Estimates for ideal, clean interfaces

| compound | method | remark | result |
|---|---|---|---|
| P63/mcm Y5Ge3(0001) on Fm-3m PbF2(111) | surrogate r2SCAN+rVV10 | this method failed a lab check: work of separation | work of separation (WoS) 2.17 J/m² |
| P-3m1 Ni2In3(0001) on R-3m Sb2Te3(0001) | surrogate r2SCAN+rVV10 | this method failed a lab check: work of separation | work of separation (WoS) 0.76 J/m² |
| Pnma TiSi(110)/Pm-3m FeNi3(100) | surrogate r2SCAN+rVV10 | - | work of separation (WoS) 4.41 J/m² |
| C2/m TaSb2(20-1) on P63/mmc Ti2AlN(10-10) | surrogate r2SCAN+rVV10 | - | work of separation (WoS) 1.45 J/m² |
| P6/mmm TaB2(0001)/P6_3/mmc ScTe(10-10) | surrogate r2SCAN+rVV10 | - | work of separation (WoS) 1.6 J/m² |
| Be(0001)–Sn-ended Ti2SnC(0001) interface | surrogate r2SCAN+rVV10 | this method has passed no lab check, and failed one on pairs that react | interfacial cleavage energy 1.61 J/m² |
| Pm-3m SrMg(100)/6H SiC(10-10) | surrogate r2SCAN+rVV10 | this method failed a lab check: work of separation | work of separation (WoS) 3.08 J/m² |
| P6_3/mmc NiSb(10-10)/P-3m1 Sc2C(0001) | surrogate r2SCAN+rVV10 | - | work of separation (WoS) 2.38 J/m² |